Estimated by a model fitted to DFT

With estimated HSE06 hybrid DFT, we obtain for a pair made of magnesium replacing silicon and arsenic replacing carbon in 4H-silicon carbide (remark: shallow levels aren't counted) a (1+/0) level relative to the valence band maximum of 0.51 eV.
Calculations on Br on O's site next to Lu on Hf's site in HfO2 in Pca21 with ML-predicted HSE06 hybrid DFT yield an association energy (Br_O¹⁻ + Lu_Hf¹⁻ → (Br_O-Lu_Hf)²⁻, energy cost of separating the pair) of 0.21 eV.